ML estimates for materials that may not exist:

Task: estimate the ML-DFT-r2SCAN result for a neutral O vacancy in Sc3HfSiO4(VO4)3 in P-4m2.
Answer: change in total cell magnetization due to one vacancy 1.560 μB

Task: estimate the ML-DFT-r2SCAN result for KNi2Se3 in P-3m1, #164.
Answer: cohesive energy Ec 3.53 eV atom⁻¹